Estimates for ideal, clean interfaces

At the estimated r²SCAN+rVV10 level, P4/nmm BiOBr(001) on I41/a SrZnF4(001) shows a work of separation of 0.5 J/m².
According to estimated r²SCAN+rVV10, NiMnSb(111) covered by Bi<sub>2</sub>Ir<sub>2</sub>O<sub>7</sub>(111) has a work of separation of 3.4 J/m².
According to estimated r²SCAN+rVV10, Cmcm BaCu4S3(010) on I-42d AgGaS2(110) has a work of separation of 0.5 J/m².
According to estimated r²SCAN+rVV10, KMgF<sub>3</sub>(100) covered by tetragonal ZrO<sub>2</sub>(001) has a work of separation of 0.9 J/m².